# A fitted model's guesses for known or invented materials

With ML-r2SCAN+rVV10 with HSE06 band edges, we obtain for the trigonal Ta2C(10-10)/hexagonal BeO(10-10) interface (remark: this method failed a lab check) a hole barrier of 5.07 eV. With ML-r2SCAN, we obtain for Zn4Ag3Pd (space group Pmna, No. 53) an elastic constant (C13) of 100 GPa. With ML-r2SCAN+rVV10, we obtain for a film of tetragonal LaOBr(001) on cubic Cu2O(110), lattice match 2 a shortest distance across of 2.35 Å. Calculations on C11H10Cl2N2MgO (space group P-1, No. 2) with ML-r2SCAN+rVV10 yield a hole density of states mass of 7.9 m_e. With ML-r2SCAN, we obtain for Rh3ScTi2 (space group Cmmm, No. 65) a least unscreened plasma energy over polarisations of 4.29 eV. Calculations on RuZn4Ni5 (space group P4/mmm, No. 123) with ML-r2SCAN yield an interband ε2 (3 eV) of 10.4. Calculations on CrBiBa2O6 (space group C2/m, No. 12) with ML-r2SCAN+U yield a distance to the next conduction band of its spin of 0.87 eV. With ML-r2SCAN, we obtain for NiB8 (space group P-1, No. 2) an isochoric specific heat at 298 K of 0.783 J/(g K). Calculations on AlNiY4 (space group F-43m, No. 216) with ML-r2SCAN yield a reflectance (dip in reflectance) of 51.7 %. With ML-HSE06, on the structure from r2SCAN+U, of the electrons alone, at long wavelengths, we obtain for BaV2O10As2 (space group Cc, No. 9) a birefringence of 0.101. Calculations on In4NiY5 (space group P4/mmm, No. 123) with ML-r2SCAN yield a lowest plasma frequency of 2.81 eV. Calculations on Pt4SrSi3 (space group P4/mmm, No. 123) with ML-r2SCAN yield a states at Fermi level with spin-orbit coupling of 0.469 per eV per atom. Calculations on CsScBi (space group P4/nmm) with ML-r2SCAN+rVV10 shifted to the HSE06 gap yield a refractive index at 589 nm (across c) of 3.17. With ML-r2SCAN, we obtain for ZrV2IrAs (space group C2) a log moment slope with log volume of 4.25. Calculations on Cd4S3Se (space group P-43m) (at 300 K) with ML-r2SCAN+rVV10 yield a lattice thermal diffusivity of 4.8 mm²/s. Calculations on Zn5Pd2Os5 (space group C2/m, No. 12) with ML-r2SCAN yield an interband ε2 (2 eV) of 31.8. With ML-r2SCAN+rVV10, we obtain for amorphous Nb–Si–O–N (17.2 at.% Nb, 15.2 at.% Si, 56.1 at.% O and 11.5 at.% N) (remark: a learned potential made the glass) a mean coordination of the cations of 4.68. With ML-r2SCAN shifted to the HSE06 gap, we obtain for HgZnSnS4 (space group I-4) a refractive index at 589 nm (along c) of 2.73. Calculations on CuGaTi2Ta3Hf (space group R-3m, No. 166) with ML-r2SCAN yield a universal anisotropy index of 0.39. Calculations on Zr8Ga2Si (space group C2/m) with ML-r2SCAN yield a cohesive energy of 5.49 eV/atom. With ML-r2SCAN, we obtain for Hg2HfMg (space group P4/mmm, No. 123) an elastic constant (C33) of 110 GPa. Calculations on BaSiBi (space group P6_3/mmc, No. 194) with ML-r2SCAN yield a resistivity times mean free path along best axis of 17.6 ×10⁻¹⁶ Ω m². Calculations on PtTiGe (space group Pnma, No. 62) with ML-r2SCAN yield a hydrostatic bulk modulus of 184 GPa. Calculations on Pt4AuSr2Ge3 (space group Pmn2_1, No. 31) with ML-r2SCAN yield an elastic constant (C33) of 149 GPa. Calculations on Ba3ScB9O18 (space group P63/m) with ML-r2SCAN + SOC yield a r2SCAN gap with the coupling of 5.62 eV. With ML-r2SCAN, we obtain for Pd10Ga3Sc4La2Na2 (space group Pm, No. 6) an interband ε2 (1.25 eV) of 24.3. Calculations on Fe4N (space group Pm-3m) with ML-r2SCAN yield a vibrational free energy (1000 K) of -293 meV/atom. Calculations on Li2NbGe2MoWN (space group P-6m2, No. 187) with ML-r2SCAN yield a sunlight absorbed by an opaque piece of 48.4 %. Calculations on ZrTaNb4H2C4S2 (space group P3m1, No. 156) with ML-r2SCAN yield a daylight through a 10 nm film of 34.2 %. With ML-r2SCAN, we obtain for PtMn2SrTe6 (space group Pm, No. 6) a volume of 29.8 Å³ per atom. Calculations on Pt2Co (space group P4/mmm, No. 123) with ML-r2SCAN yield a reflectance (650 nm) of 71.2 %. Calculations on PoAs3S8 (space group P-3m1, No. 164) (at 300 K) with ML-r2SCAN+rVV10 yield a heat capacity weighted anharmonic linewidth percent of frequency of 4.54.